Neural-network predictions (not first-principles results).

## monolayer MoSi2N4 on V(110)
ML-r²SCAN+rVV10 results
unrelaxed work of separation W_sep: 1.10 J/m²